Estimates from a network trained on simulations for real and hypothetical materials.

With ML-DFT-HSE06, we obtain for CsNd2Sm2BTe8 (space group #167) an electronic permittivity of 6.62.
With ML-DFT-r2SCAN, we obtain for Ag3P11 (silver phosphide) (space group #8) an electronic permittivity of 11.0.
With ML-DFT-r2SCAN, we obtain for Y2Si4O11 (space group C2/c) an electronic permittivity of 2.88.
With ML-DFT-HSE06, we obtain for KNb2AlP2S12 (space group P2) an electronic permittivity of 4.83.
Calculations on RuP2O6 (space group #15) with ML-DFT-r2SCAN yield an electronic permittivity of 3.36.
Calculations on AgCuWF6 (space group P-31c) with ML-DFT-HSE06 yield an electronic permittivity of 2.68.
With ML-DFT-r2SCAN, we obtain for Bi2InNbO7 (bismuth indium niobium oxide) (space group #74) an electronic permittivity by r2SCAN of 6.33.
Calculations on RbFe2S3 (rubidium iron sulfide) (space group #63) with ML-DFT-HSE06 yield an electronic permittivity of 5.17.
With ML-DFT-r2SCAN, we obtain for ordered TlIn1.5Ga7.5Te10 (space group #2) an electronic permittivity by r2SCAN of 9.7.
With ML-DFT-r2SCAN, we obtain for HfSn9O20 (space group C2/m) an electronic permittivity of 4.15.
With ML-DFT-HSE06, we obtain for La3Ac5O12 (space group I-43m) an electronic permittivity of 3.74.
Calculations on silver trifluoromethanesulfonate (AgCSO3F3) (space group #148) with ML-DFT-HSE06 yield an electronic permittivity of 2.29.
Calculations on platinum disulfide (PtS2) (space group #166) with ML-HSE06+D3 yield an electronic permittivity of 10.3.
With ML-DFT-HSE06, we obtain for bismuth tungstate (Bi2WO6) (space group #41) an electronic permittivity of 5.26.
With ML-DFT-HSE06, we obtain for Ba2UO4 (barium uranium oxide) (space group #55) an electronic permittivity of 4.04.
With ML-DFT-HSE06, we obtain for Cs3NaCeBBr10 (space group #2) an electronic permittivity of 2.86.